Estimates from a network trained on simulations for possibly hypothetical materials.

At the ML-r²SCAN level, Tc2Sb6Pd3AuS2 [#148] shows an interband imaginary permittivity ε″ at 0.5 eV of 37. At the ML-r2SCAN+rVV10 level, La6SnP2Te3 [#12] shows an interband imaginary permittivity ε″ at 0.5 eV of 7. According to ML-r²SCAN, Sc9GeB3Pt2 [#102] has an interband imaginary permittivity ε″ at 0.5 eV of 56. At the ML-r²SCAN level, Y2PtIrSi4 [Amm2] shows an interband imaginary permittivity ε″ at 0.5 eV of 49. At the ML-r²SCAN level, Cu2ScSi9 [P4/mmm] shows an interband imaginary permittivity ε″ at 0.5 eV of 73. According to ML-r²SCAN, YTaMn [#129] has an interband imaginary permittivity ε″ at 0.5 eV of 47. At the ML-r²SCAN level, Sc12Zn2Pd3Au [P-31m] shows an interband imaginary permittivity ε″ at 0.5 eV of 62. At the ML-r2SCAN+rVV10 level, ZrPaSe2N2 [#86] shows an interband imaginary permittivity ε″ at 0.5 eV of 5. At the ML-r²SCAN level, BaPdCoSi2 [I-4m2] shows an interband imaginary permittivity ε″ at 0.5 eV of 34. According to ML-r²SCAN, NiTi3Ga2 [#123] has an interband imaginary permittivity ε″ at 0.5 eV of 55. At the ML-r²SCAN level, Y2Pt6Sn [P-3m1] shows an interband imaginary permittivity ε″ at 0.5 eV of 59. According to ML-r²SCAN, UCo4AuC3 [#156] has an interband imaginary permittivity ε″ at 0.5 eV of 47. At the ML-r²SCAN level, SrYAl2Cr4 [#123] shows an interband imaginary permittivity ε″ at 0.5 eV of 26. According to ML-r²SCAN, AlZnGa2Co2Pd4 [#164] has an interband imaginary permittivity ε″ at 0.5 eV of 49. At the ML-r²SCAN level, SrScRh2 [#123] shows an interband imaginary permittivity ε″ at 0.5 eV of 40. At the ML-r²SCAN level, MgRh2CuB [#123] shows an interband imaginary permittivity ε″ at 0.5 eV of 32. According to ML-r²SCAN, Ti4TaC4 [I4/m] has an interband imaginary permittivity ε″ at 0.5 eV of 39. At the ML-r²SCAN level, ordered Ba1.5Sr2Ca1.5In4Ag7 [#166] shows an interband imaginary permittivity ε″ at 0.5 eV of 87. According to ML-r²SCAN, Ba2LaRh5Si2 [P4/mbm] has an interband imaginary permittivity ε″ at 0.5 eV of 47. According to ML-r²SCAN, Ta3RuMn2 [#74] has an interband imaginary permittivity ε″ at 0.5 eV of 26. According to ML-r²SCAN, ZrSc4GaCu3Rh2 [C2221] has an interband imaginary permittivity ε″ at 0.5 eV of 83. At the ML-r2SCAN+rVV10 level, SrZrSb2 [#166] shows an interband imaginary permittivity ε″ at 0.5 eV of 4.3. According to ML-r²SCAN, Ti2Pd2Cu2MnAl [#146] has an interband imaginary permittivity ε″ at 0.5 eV of 53. According to ML-r2SCAN+rVV10, AgSc2CrTe4 [#63] has an interband imaginary permittivity ε″ at 0.5 eV of 8.